Surrogate-model predictions for possibly hypothetical materials (not simulated directly)

amorphous SiO₂/HfO₂ with a mixed-oxide dipole layer (75% P, 25% Ag)
functional: ML-r2SCAN
remark: a learned potential made the glass; this method failed a lab check; the HfO2 is largely crystalline
ΔV_th: -0.787 V

a-SiO₂/a-HfO₂ (Rb oxide layer)
functional: ML-r2SCAN
remark: a learned potential made the glass; this method failed a lab check; the HfO2 is largely crystalline
ΔV_th: -2.192 V

amorphous SiO₂/HfO₂ with a mixed-oxide dipole layer (50% B, 50% Sn)
functional: ML-r2SCAN
remark: a learned potential made the glass; this method failed a lab check; the HfO2 is largely crystalline
ΔV_th: -0.084 V

amorphous SiO₂/HfO₂ with a mixed-oxide dipole layer (75% Ti, 25% Ba)
functional: ML-r2SCAN
remark: a learned potential made the glass; this method failed a lab check; the HfO2 is largely crystalline
ΔV_th: -0.495 V

(Mg,Sn)O_x-inserted amorphous SiO₂/HfO₂ at a cation dose of 3.6×10¹⁴ cm⁻² (50% Mg, 50% Sn)
functional: ML-r2SCAN
remark: a learned potential made the glass; this method failed a lab check; the HfO2 is largely crystalline
ΔV_th: -0.164 V

amorphous SiO₂/HfO₂ with a mixed-oxide dipole layer (50% Po, 50% Y)
functional: ML-r2SCAN
remark: a learned potential made the glass; this method failed a lab check; the HfO2 is largely crystalline
ΔV_th: -0.736 V

amorphous SiO₂/HfO₂ with a mixed-oxide dipole layer (75% Po, 25% Sr)
functional: ML-r2SCAN
remark: a learned potential made the glass; this method failed a lab check; the HfO2 is largely crystalline
ΔV_th: -0.943 V

amorphous SiO2/HfO2 with an oxide layer of 50% Nb and 50% Ti
functional: ML-r2SCAN
remark: a learned potential made the glass; this method failed a lab check; the HfO2 is largely crystalline
ΔV_th: -0.164 V

amorphous SiO2/HfO2 with an oxide layer of 75% Y and 25% Ac
functional: ML-r2SCAN
remark: a learned potential made the glass; this method failed a lab check; the HfO2 is largely crystalline
ΔV_th: -0.459 V

amorphous SiO2/HfO2 with an oxide layer of 75% Na and 25% V
functional: ML-r2SCAN
remark: a learned potential made the glass; this method failed a lab check; the HfO2 is largely crystalline
ΔV_th: -1.340 V

(Ta,Gd)O_x-inserted amorphous SiO₂/HfO₂ at a cation dose of 3.6×10¹⁴ cm⁻² (50% Ta, 50% Gd)
functional: ML-r2SCAN
remark: a learned potential made the glass; this method failed a lab check; the HfO2 is largely crystalline
ΔV_th: -0.210 V

amorphous SiO2/HfO2 with an oxide layer of 50% La and 50% Gd
functional: ML-r2SCAN
remark: a learned potential made the glass; this method failed a lab check; the HfO2 is largely crystalline
ΔV_th: -0.564 V